Estimates for ideal, clean interfaces

With ML-r2SCAN+rVV10, we obtain for Li(110) on NiGe(210) (MnP structure) (remark: this method has passed no lab check, and failed one on pairs that react) a reversible work per unit area to separate the interface into two free surfaces of 2.11 J/m2. With ML-r2SCAN+rVV10, we obtain for NbP(001)/Sr3SiO(010) (remark: this method failed a lab check: work of separation) a work per unit area to separate the interface into two free surfaces of 1.46 J/m2. Calculations on InSe(0001) (P-6m2)/GaP(110) with ML-r2SCAN+rVV10 yield a work per unit area to separate the interface into two free surfaces of 0.19 J/m2. With ML-r2SCAN+rVV10, we obtain for TiSi2(001) (Cmcm)/SrMoO4(101) (remark: this method failed a lab check: work of separation) a work per unit area to separate the interface into two free surfaces of 0.69 J/m2. Calculations on PtCoO2(01-12)/Cu2ZnGeSe4(101) with ML-r2SCAN+rVV10 (remark: this method failed a lab check: work of separation) yield a work per unit area to separate the interface into two free surfaces of 1.33 J/m2. With ML-r2SCAN+rVV10, we obtain for Ga(010) on a Ta-terminated tungsten carbide-structured TaN(10−12) substrate (remark: this method has passed no lab check, and failed one on pairs that react) a reversible work per unit area to separate the interface into two free surfaces of 3.39 J/m2. Calculations on Cr3C2(001)/SmRh(110) with ML-r2SCAN+rVV10 yield a work per unit area to separate the interface into two free surfaces of 3.48 J/m2. With ML-r2SCAN+rVV10, we obtain for Bi2Se3(0001)/LuVO4(100) a work per unit area to separate the interface into two free surfaces of 0.28 J/m2. Calculations on NiSi2(111)/Ta2O5(110) with ML-r2SCAN+rVV10 (remark: this method failed a lab check: work of separation) yield a work per unit area to separate the interface into two free surfaces of 1.15 J/m2. Calculations on Nb2Se(001)/Tc(0001) with ML-r2SCAN+rVV10 yield a work per unit area to separate the interface into two free surfaces of 2.43 J/m2. Calculations on ZrTe2(0001)/RbHoO2(10-14) with ML-r2SCAN+rVV10 (remark: this method failed a lab check: work of separation) yield a work per unit area to separate the interface into two free surfaces of 0.39 J/m2. Calculations on LaGa2(10-12)/YAg(110) with ML-r2SCAN+rVV10 yield a work per unit area to separate the interface into two free surfaces of 2.09 J/m2. Calculations on P6222 NbSi2(10-10) on P21/m HfSe3(001) with ML-r2SCAN+rVV10 (remark: this method failed a lab check: work of separation) yield a work per unit area to separate the interface into two free surfaces of 1.36 J/m2. Calculations on VIr3(100)/ZnAl2Te4(100) with ML-r2SCAN+rVV10 (remark: this method failed a lab check: work of separation) yield a work per unit area to separate the interface into two free surfaces of 2.49 J/m2. With ML-r2SCAN+rVV10, we obtain for W2B(211)/YGa2(0001) a work per unit area to separate the interface into two free surfaces of 3.24 J/m2. With ML-r2SCAN+rVV10, we obtain for Ccce AuSn4(010) on Pm-3m LaMg(100) a work per unit area to separate the interface into two free surfaces of 2.55 J/m2. With ML-r2SCAN+rVV10, we obtain for R-3m RbErS2(0001) on F-43m BAs(111)B a work per unit area to separate the interface into two free surfaces of 0.4 J/m2. With ML-r2SCAN+rVV10, we obtain for Nb(110)/CaZrO3(001) (remark: this method failed a lab check: work of separation) a work per unit area to separate the interface into two free surfaces of 2.09 J/m2. Calculations on Mo3Ga(110)/AlB2-type YSi2(11-20) with ML-r2SCAN+rVV10 yield a work per unit area to separate the interface into two free surfaces of 3.94 J/m2. Calculations on F-43m CdTe(100) on R-3 CaSnO3(0001) with ML-r2SCAN+rVV10 yield a work per unit area to separate the interface into two free surfaces of 0.55 J/m2. With ML-r2SCAN+rVV10, we obtain for Ce(111) on a W2C(111) substrate (remark: this method has passed no lab check, and failed one on pairs that react) a reversible work per unit area to separate the interface into two free surfaces of 3.69 J/m2. Calculations on BaSnF6(01-12)/SnSe(111) (Cmcm) with ML-r2SCAN+rVV10 yield a work per unit area to separate the interface into two free surfaces of 0.31 J/m2. Calculations on Pm-3m ScPt(111) on P-31m Ta2N(0001) with ML-r2SCAN+rVV10 yield a work per unit area to separate the interface into two free surfaces of 3.98 J/m2. With ML-r2SCAN+rVV10, we obtain for YRh2(111)/ZrTe(10-10) a work per unit area to separate the interface into two free surfaces of 1.96 J/m2. Calculations on Nb3Ge(100)/TlAlF4(001) with ML-r2SCAN+rVV10 (remark: this method failed a lab check: work of separation) yield a work per unit area to separate the interface into two free surfaces of 0.92 J/m2. Calculations on P42/mnm MoO2(001) on P4/mmm NbIr(101) with ML-r2SCAN+rVV10 yield a work per unit area to separate the interface into two free surfaces of 3.23 J/m2. Calculations on Fm-3m Al(110) on P4132 Mo3Al2C(110) with ML-r2SCAN+rVV10 yield a work per unit area to separate the interface into two free surfaces of 3.45 J/m2. Calculations on hexagonal Co(10-10)/SnO2(110) with ML-r2SCAN+rVV10 (remark: this method failed a lab check: work of separation) yield a work per unit area to separate the interface into two free surfaces of 1.59 J/m2. Calculations on Pna21 MgGeN2(100) on R3m GeTe(11-20) with ML-r2SCAN+rVV10 yield a work per unit area to separate the interface into two free surfaces of 0.92 J/m2. With ML-r2SCAN+rVV10, we obtain for Hf(0001) on a ReO3(110) substrate (remark: this method has passed no lab check, and failed one on pairs that react) a reversible work per unit area to separate the interface into two free surfaces of 4.28 J/m2. Calculations on HgIn(10-14)/AlB2(10-12) with ML-r2SCAN+rVV10 yield a work per unit area to separate the interface into two free surfaces of 1.38 J/m2. Calculations on YB4(100)/RuAl(111) with ML-r2SCAN+rVV10 yield a work per unit area to separate the interface into two free surfaces of 4.5 J/m2.